At the ML-r²SCAN+D3 level, glassy GeTe (atomic ratio Ge:Te = 14:86) (remark: a learned potential made the glass) shows an estimated band gap (tail states excluded) of 0.91 eV. According to ML-r²SCAN, Er2Hf3GaTe3 [Fmm2] (remark: without LO-TO splitting) has a highest-frequency Γ mode without LO–TO splitting of 218 cm^-1. According to ML-HSE06 + spin-orbit coupling, GaAs0.8125Sb0.1875/In0.4375Al0.5625As0.75P0.25 on GaAs(001) (remark: this method failed a lab check) has a CBO (second layer − the first layer) of 0.23 eV. At the ML-r²SCAN+rVV10 level, the (110) surface of LiBeB4 [Cmcm] shows a surface energy γ of 1.57 J m-2. At the ML-r²SCAN+rVV10 level, glassy Hf12.7Ti8.9Si6.5Al6.2O65.6 (remark: a learned potential made the glass) shows a density (d) of 5.65 g/cm³. According to ML-r²SCAN+rVV10, Cs4ThTe4 [Pm] has a mh* of 2.06 mₑ. At the ML-r²SCAN with HSE06's shift level, glassy GaGe (atomic ratio Ga:Ge = 7:93) (remark: a learned potential made the glass; this method failed a lab check) shows an estimated Tauc gap of 0.52 eV. According to ML-r²SCAN+rVV10 with HSE06 band edges, the PdTe2/monolayer GeSe junction (remark: this method failed a lab check) has an Ec − EF at the interface of 1.30 eV. At the ML-r²SCAN level, a neutral Se-site vacancy in SnAs2Se4 [C2/c] (Se-rich growth conditions) shows a defect formation energy of 1.04 eV. At the ML-r²SCAN level, melt-quenched amorphous FeCoCaB (atomic ratio Fe:Co:Ca:B = 57:13:9:21) (remark: a learned potential made the glass) shows a formation energy per atom of 0.05 eV/atom. According to ML-r²SCAN, Cr2FeIr9 (201) [P4/mmm] has a work function of 5.00 eV. According to ML-r²SCANh, In2SnO4 [Fd-3m] has an electronic part of the relative permittivity (εel) of 4.71. At the ML-r²SCAN+rVV10 with HSE06 band edges level, P42/mnm MgF2(110) on I41/a CaZnF4(112) shows a VBO (film − the substrate) of -0.27 eV. At the ML-r²SCAN with HSE06 band edges level, a C dopant on a N site in Ba5Ti2N6 [P-1] (remark: further charges may be stable) shows a (0/−1) charge transition level above the VBM of 1.08 eV. According to ML-GGA-PBEsol, Al5Si [Cmmm] has a K0 of 89 GPa. At the ML-r²SCAN level, the carbon–molybdenum anti-site defect pair in Mo3Fe2SiC [Fd-3m] (charge: 0) shows a site-exchange energy for two neighboring atoms of 6.72 eV. At the ML-r²SCAN level, AlZnRhW [Pm-3m] shows an E_f of -0.27 eV/atom. According to ML-r²SCAN with HSE06 band edges, ZnO (10-10) with a ScGa overlayer (remark: this method failed a lab check) has an Ec − EF at the interface of -0.38 eV. According to ML-r²SCAN, the (210) surface of Al2Pt [Fd-3m] has a surface energy γ of 1.54 J m-2. At the ML-HSE level, a vanadium dopant on a Si site in carborundum (SiC) [F-43m] (remark: further charges may be stable) shows a (0/−1) charge transition level above the VBM of 1.94 eV. At the ML-r²SCAN level, Ti10C7 (110) [C2/m] shows a r²SCAN adsorption energy of O of -3.59 eV. According to ML-r²SCAN, FeHg4Nd7Sn4As16 (101) [I-4] has a surface energy γ of 0.68 J m-2. At the ML-HSE06+D3 level, MgHgS2 [Pmn21] shows an estimated bandgap energy of 2.05 eV. At the ML-r²SCAN+rVV10 level, K5PdAuO2 [P4/mmm] shows a mh* of 4.2 mₑ.